CoPt(101) grown on TiS$_2$(0001)
functional: ML-r²SCAN+rVV10
remark: this method failed a lab check
work of separation: 1.42 J m⁻²

CuGa$_3$As$_2$Te$_2$ (space group No. 115), Mg substituting for Ga
functional: ML-hybrid DFT (HSE06)
remark: further charges may be stable
(0/-1) level relative to the valence band maximum: 0.05 eV

Mg$_2$Rh$_2$O$_5$ (space group No. 55), (010) slab
functional: ML-DFT (r2SCAN)
adsorption energy E$_{ads}$ of H at the r2SCAN level: -0.74 eV

VB$_2$Mo$_6$WC$_6$ (space group No. 55)
functional: ML-DFT (r2SCAN)
shear modulus: 223 GPa

KGaCr$_2$S$_8$ (space group No. 12), (100) slab, from the bulk band edges
functional: ML-DFT (r2SCAN)
ionization potential (IP): 5.80 eV

elemental silver (space group No. 225), dilute solid solution of rhodium
functional: ML-DFT (r2SCAN)
enthalpy of solution from the pure element: 0.75 eV

AlPt$_2$Sn (space group No. 74)
functional: ML-DFT (r2SCAN)
bulk modulus: 154 GPa

amorphous Ge41Si22Se37
functional: an ML model of a learned potential
volumetric mass density: 4.15 g/cm^3

AgBMgSe₃ (space group Cm)
functional: ML-r²SCAN+rVV10
m$_e$*: 0.33 mₑ

CaCoTe2O6 (space group P42/nmc)
functional: ML-r²SCAN+U, with PBEsol+U's ε∞
ε(0): 12.2

LuSi on GaAs(001)
functional: ML-r²SCAN with HSE06 band edges
remark: this method failed a lab check
n-type Schottky barrier: 0.36 eV

KLi$_2$NbS$_4$ (space group No. 121)
functional: ML-r²SCAN+rVV10, quasi-harmonic to first order
mean linear thermal expansion coefficient at room temperature from r2SCAN: 22.1 10⁻⁶/K

CsLiAg$_2$Cl$_4$ (space group No. 121)
functional: ML-r²SCAN+rVV10
effective mass of holes: 1.27 mₑ

Mg$_8$CdN$_6$ (space group No. 193)
functional: ML-DFT (r2SCAN)
r2SCAN-BTE orientationally averaged lattice thermal conductivity at room temperature in the isotopically pure limit: 6.1 W m-1 K-1

Li$_2$SrGeTe$_4$ (space group No. 121), (101) slab, from the bulk band edges
functional: ML-DFT (r2SCAN)
ionization potential (IP): 4.40 eV

ZrRh$_2$SnSb$_2$ (space group No. 123)
functional: ML-r²SCAN+rVV10
estimated VBM–CBM gap: 0.00 eV

monolayer WSi$_2$N$_4$/Mo(100) interface
functional: ML-r²SCAN+rVV10 with HSE06 band edges
remark: this method failed a lab check
n-type Schottky barrier: 0.28 eV

GaAs$_{1-x}$Sb$_x$ (x = 0.125)/Zn$_{0.3125}$Cd$_{0.6875}$S$_{0.4375}$Se$_{0.5625}$ interface on a (110) In$_{0.625}$Ga$_{0.375}$As substrate
functional: ML-HSE06 + SOC
remark: this method failed a lab check
electron barrier from GaAs$_{0.875}$Sb$_{0.125}$ into Zn$_{0.3125}$Cd$_{0.6875}$S$_{0.4375}$Se$_{0.5625}$: 0.10 eV

S$_{0.69}$Ge$_{0.16}$Sb$_{0.15}$ glass
functional: ML-r²SCAN+D3
remark: a learned potential made the glass
estimated band gap excluding tail states: 2.13 eV

Yb/GaN(10-10) stack
functional: ML-DFT (r2SCAN)
interfacial energy σ: -0.45 J m⁻²

PdB$_2$ (space group No. 191), (11-21) slab
functional: ML-DFT (r2SCAN)
work function Φ: 5.03 eV

ZnS/GaAs$_{0.75}$P$_{0.125}$Sb$_{0.125}$ interface on a (001) ZnS$_{0.6875}$Se$_{0.3125}$ substrate
functional: ML-HSE06 + SOC
remark: this method failed a lab check
electron barrier from ZnS into GaAs$_{0.75}$P$_{0.125}$Sb$_{0.125}$: -0.18 eV

Pnnm RuAs2(010) on Pm-3m LaAlO3(110)
functional: ML-r²SCAN+rVV10 with HSE06 band edges
hole barrier from RuAs$_2$ into LaAlO$_3$: 2.30 eV

Pd$_6$Ga$_2$B (space group No. 225)
functional: ML-DFT-PBEsol
bulk modulus: 181 GPa